Estimates for ideal, clean interfaces

Crystal	Method	Remark	Interface separation energy [J m-2]
SrPd2(111) grown on GaAsO4(0001)	ML-estimated r²SCAN+rVV10	this method failed a lab check: work of separation	2.39
FeAs2(010) grown on SnO2(100)	ML-estimated r²SCAN+rVV10	-	1.11
P4/nmm InBi(001) on Cmcm ScGe(001)	ML-estimated r²SCAN+rVV10	-	0.89
Ti3AlC(100) grown on Nb3Au(100)	ML-estimated r²SCAN+rVV10	-	3.85
Pt2B(0001) grown on HfB2(11-20)	ML-estimated r²SCAN+rVV10	-	4.43
Cr(110) grown on Ni3Se2(10-11)	ML-estimated r²SCAN+rVV10	-	2.48
Cmcm YGe(111) on Fm-3m Pb(111)	ML-estimated r²SCAN+rVV10	-	1.19
ZrMo2(110) grown on ScRh3(100)	ML-estimated r²SCAN+rVV10	-	5.46